## NbSn₂/β-Ga₂O₃(001) contact
ML-r2SCAN with HSE06 band edges results
remark: this method failed a lab check
φBn: 0.39 eV